# Surrogate-model predictions

Q: What does ML-r²SCAN give for Er4CrCu4NiO14 (Cmmm, No. 65)?
A: The electron effective mass along c is 2.29 mₑ.

Q: What does ML-r²SCAN give for Rb2ErWO4(PO4) (Ibca, No. 73)?
A: The electron effective mass along c is 5.4 mₑ.

Q: What does ML-r²SCAN give for Ba2LaSbO6 (R-3, No. 148)?
A: The electron effective mass along c is 0.55 mₑ.

Q: What does ML-r2SCAN+U give for NiTiF6 (P-31c, No. 163)?
A: The electron effective mass along c is 24.6 mₑ.

Q: What does ML-r2SCAN+rVV10 give for PTeCl (P3m1)?
A: The electron effective mass along c is 0.70 mₑ.

Q: What does ML-r2SCAN+U give for Rb2MoF7 (Pmn21, No. 31)?
A: The electron effective mass along c is 18.8 mₑ.

Task: estimate the ML-r2SCAN+rVV10 result for NaCeI4 (C2/m, No. 12).
Answer: electron effective mass along c 23.5 mₑ

Task: estimate the ML-r2SCAN+rVV10 result for Ag2TlCd2Cl7 (P2/c, No. 13).
Answer: electron effective mass along c 0.49 mₑ

Q: What does ML-r²SCAN give for RbNH2SO3 (Pbcm, No. 57)?
A: The electron effective mass along c is 0.51 mₑ.

Q: What does ML-r2SCAN+rVV10 give for ordered SrI0.5Cl1.5 (C2/m, No. 12)?
A: The electron effective mass along c is 0.63 mₑ.

Task: estimate the ML-r2SCAN+rVV10 result for LiBTeSe (I212121, No. 24).
Answer: electron effective mass along c 0.45 mₑ

Task: estimate the ML-r2SCAN+U result for LiDy3Co2O9 (P-3m1, No. 164).
Answer: electron effective mass along c 2.50 mₑ

Task: estimate the ML-r²SCAN result for KFeAs (Ibam, No. 72).
Answer: electron effective mass along c 1.45 mₑ

Task: estimate the ML-r2SCAN+rVV10 result for YAgTeS (R-3m).
Answer: electron effective mass along c 0.93 mₑ

Task: estimate the ML-r2SCAN+rVV10 result for Rb2Na2Ag2SbP (P4bm, No. 100).
Answer: electron effective mass along c 0.55 mₑ

Task: estimate the ML-r2SCAN+rVV10 result for Ge5Se4S (Imm2).
Answer: electron effective mass along c 0.40 mₑ

Q: What does ML-r²SCAN give for Rb4PdP2S8 (P-1, No. 2)?
A: The electron effective mass along c is 4.0 mₑ.

Task: estimate the ML-r²SCAN result for BiTi2TaO8 (C2/m, No. 12).
Answer: electron effective mass along c 1.60 mₑ

Q: What does ML-r²SCAN give for Na2PbTe3O12 (R-3m, No. 166)?
A: The electron effective mass along c is 0.37 mₑ.

Q: What does ML-r²SCAN give for Ba2Ag2CuMgF14 (C2/c)?
A: The electron effective mass along c is 14.7 mₑ.

Task: estimate the ML-r²SCAN result for BeGa4S7 (Imm2, No. 44).
Answer: electron effective mass along c 0.33 mₑ

Task: estimate the ML-r2SCAN+rVV10 result for Ca2ZnAs2 (Cmc21, No. 36).
Answer: electron effective mass along c 0.64 mₑ

Q: What does ML-r2SCAN+rVV10 give for SrSnSe2 (I-42d, No. 122)?
A: The electron effective mass along c is 0.44 mₑ.

Q: What does ML-r2SCAN+rVV10 give for Ca4Tl8CuAt3Br20 (C2/c, No. 15)?
A: The electron effective mass along c is 1.09 mₑ.